Estimates from a network trained on simulations for known or invented materials.

| crystal | space group | theory | 589 nm absorption coefficient due to k-conserving transitions [per μm] |
|---|---|---|---|
| AgLi2SbSe4 | I-4, No. 82 | ML-r2SCAN shifted to the HSE06 gap | 6 |
| HfBeO3 | Imma, No. 74 | ML-r2SCAN shifted to the HSE06 gap | 0 |
| PdZn2F6 | R3, No. 146 | ML-r2SCAN+U shifted to the HSE06 gap | 0 |
| CeZnP2O8 | I-4m2, No. 119 | ML-r2SCAN shifted to the HSE06 gap | 0 |
| Cs2MnI2Cl2 | C2/m | ML-r2SCAN+U+rVV10 shifted to the HSE06 gap | 0 |
| LiZrIrSn | F-43m | ML-r2SCAN shifted to the HSE06 gap | 0 |
| ordered Hg0.5Cd0.5S | I-42d, No. 122 | ML-r2SCAN shifted to the HSE06 gap | 8 |
| Pu5La3Ca5Ba2O30 | P6_3mc, No. 186 | ML-r2SCAN+U shifted to the HSE06 gap | 0 |
| Pb3O2Br2 | Pnma, No. 62 | ML-r2SCAN+rVV10 shifted to the HSE06 gap | 0 |
| CsKTl2Te2 | P-3m1 | ML-r2SCAN+rVV10 shifted to the HSE06 gap | 1 |
| In2P4H16Cl5F5 | P-1, No. 2 | ML-r2SCAN+rVV10 shifted to the HSE06 gap | 0 |
| AgKCs2Cl4 | Cmcm, No. 63 | ML-r2SCAN+rVV10 shifted to the HSE06 gap | 0 |
| MgNi2As4O14 | P1, No. 1 | ML-r2SCAN+U shifted to the HSE06 gap | 5 |
| C4H3LiN2O2S | P2/c | ML-r2SCAN+rVV10 shifted to the HSE06 gap | 0 |
| Mg4Be3Si3O12S | P-43n | ML-r2SCAN shifted to the HSE06 gap | 0 |
| sodium oxalate | Pbam, No. 55 | ML-r2SCAN shifted to the HSE06 gap | 0 |
| TiNd2B2O8 | Pbcn, No. 60 | ML-r2SCAN shifted to the HSE06 gap | 0 |
| Sn3C6Se6S16 | C2 | ML-r2SCAN+rVV10 shifted to the HSE06 gap | 0 |
| silver chromate | Fd-3m, No. 227 | ML-r2SCAN shifted to the HSE06 gap + spin-orbit coupling | 1 |
| Ag2GeSiSe4 | C222 | ML-r2SCAN shifted to the HSE06 gap | 6 |
| UK2RbCl6 | R3, No. 146 | ML-r2SCAN+U shifted to the HSE06 gap | 0 |
| ReSbO6 | P21/m | ML-r2SCAN+rVV10 shifted to the HSE06 gap | 0 |
| BiPrCa2O6 | Fm-3m, No. 225 | ML-r2SCAN shifted to the HSE06 gap | 0 |
| BaGeS | P3m1 | ML-r2SCAN+rVV10 shifted to the HSE06 gap | 19 |
| mercuric iodide | Pnma, No. 62 | ML-r2SCAN shifted to the HSE06 gap + spin-orbit coupling | 0 |
| TlAlF4 | Pnma | ML-r2SCAN shifted to the HSE06 gap + spin-orbit coupling | 0 |
| antimony(V) sulfide | Cmcm, No. 63 | ML-r2SCAN shifted to the HSE06 gap | 2 |
| C6H3BrF5N | P-1, No. 2 | ML-r2SCAN+rVV10 shifted to the HSE06 gap | 0 |
| Na3LuRh2O6 | C2/m | ML-r2SCAN shifted to the HSE06 gap | 0 |
| LuCuThS4 | P4122 | ML-r2SCAN shifted to the HSE06 gap | 0 |
| Zn8Cd3TeH18Pb9O37 | Pnc2, No. 30 | ML-r2SCAN+rVV10 shifted to the HSE06 gap | 0 |
| K2RbCsTe2 | P-3m1, No. 164 | ML-r2SCAN+rVV10 shifted to the HSE06 gap | 0 |